MoSSe monolayer (S side down)/Nb2CS2; ML-r²SCAN+rVV10 with HSE06 band edges (remark: this method failed a lab check); n-type Schottky barrier height: 1.20 eV
amorphous In11Te46S27Sn16; ML-r²SCAN+rVV10 (remark: a learned potential made the glass); modulus of elasticity in tension: 25.1 GPa
CaTiAl4SeO11 (space group P1), 300 K; ML-r2SCAN; phonon thermal conductivity of the isotopically pure crystal: 6.3 W/(m K)
GaTiN2 (space group P4/mmm); ML-r2SCAN; estimated bandgap energy: 0.00 eV
AuNb4 (space group I4/m), (1 2 1) facet; ML-r²SCAN+rVV10; surface energy γ: 2.43 J/m^2
a-Zr15.5W10.3Nb3.5O70.7; ML-r²SCAN+rVV10 (remark: a learned potential made the glass); mass per unit volume: 5.52 g/cm^3
Sr4YCo2Cu2O11 (space group Ima2); ML-r²SCAN+U; ΔEf: -2.26 eV atom⁻¹
Sb8Si9 (space group R-3m), Sb–Si antisite pair, charge: 0; ML-r²SCAN+rVV10; swap energy ΔE_swap for two nearby atoms: 0.35 eV
SbAs3Te6 (space group Cm); ML-r²SCAN+rVV10; effective mass of electrons: 0.173 mₑ
a-La21.4Ti10.7Zr3Si1.8O63.1; ML-r²SCAN+rVV10 (remark: a learned potential made the glass); mass per unit volume: 5.50 g/cm^3
AlGa4Mo4 (space group Fmmm), (1 0 0) facet; ML-r2SCAN; surface energy γ: 1.45 J/m^2
Sr4Ti3VN8 (space group P4mm); ML-r2SCAN; bulk modulus B: 126 GPa
La12Zr10Pd3S5 (space group Pm-3m); ML-r2SCAN; shear elastic modulus: 34.3 GPa
Li3B7O12 (space group P-1), missing oxygen atom (v_O), at the chemical potential limit most favorable to the defect; ML-r²SCAN with HSE06 band edges (remark: further charges may be stable); defect formation energy E^f for a mid-gap Fermi level: 2.02 eV
BaO (100) on a tetragonal PbTiO3 (100) substrate; ML-r²SCAN+rVV10 (remark: this method failed a lab check); interface separation energy: 2.45 J/m^2
RbOH (space group Cmc21); ML-r2SCAN; effective mass of holes: 4.2 mₑ
AgAcSe2 (space group R-3m); ML-r²SCAN+rVV10; ΔEf: -1.43 eV atom⁻¹
Ba2CdO3 (space group Fddd), (1 0 3) facet, from the bulk band edges; ML-HSE06; IP: 4.19 eV
BaAg2SiSe3S (space group P1); ML-r²SCAN and r²SCAN+rVV10; static εr: 11.6
Ca4Ga4FeCu3Ru4 (space group P4/mmm), (001) surface; ML-r2SCAN; N adsorption energy (r2SCAN): -0.60 eV
CaY2Sc (space group R-3m); ML-r2SCAN; plasma frequency ωp: 1.83 eV
Ti3Al2CdSi7N16 (space group Fmm2), (0 0 1) facet; ML-r²SCAN+rVV10; IP: 5.41 eV
La3Ag2H4 (space group C2/m); ML-r2SCAN; estimated bandgap energy: 0.00 eV
a-Zr18.4Al12.9Si7.8O38.3N22.5; ML-r²SCAN+rVV10 (remark: a learned potential made the glass); formation energy E_f: -2.61 eV atom⁻¹
junction between AlGaAs (Al content 81.25%) and In0.25Ga0.75As0.3125P0.6875 (substrate: GaAs(001)); ML-HSE06 + spin-orbit coupling (remark: this method failed a lab check); conduction band offset of In0.25Ga0.75As0.3125P0.6875 with respect to Al0.8125Ga0.1875As: -0.06 eV
a-Te23.8Ti11.2O54.5N10.4; ML-r2SCAN (remark: a learned potential made the glass); energy of formation: -1.67 eV atom⁻¹
MnAuGe (space group F-43m); ML-r2SCAN (remark: without LO-TO splitting); top zone-centre optical mode: 184 cm⁻¹
a-Si18.9Na11.4Ge7.1Al2O60.6; ML-r2SCAN (remark: a learned potential made the glass); static relative permittivity: 5.77
Mg3P2O8 (011) on InSb (110); ML-r²SCAN+rVV10 with HSE06 band edges; valence band offset of Mg3P2O8 with respect to InSb: -4.33 eV
Ta3Cu on amorphous HfSiO4; ML-r2SCAN (remark: a learned potential made the glass); unrelaxed W_sep: 1.73 J/m^2
TaIr3 (space group Pm-3m); ML-r2SCAN; electrical resistivity at 300 K: 7.9 μΩ-cm
amorphous Zn41Si34W25 oxide; ML-r²SCAN+rVV10 (remark: a learned potential made the glass); formation energy E_f: -2.31 eV atom⁻¹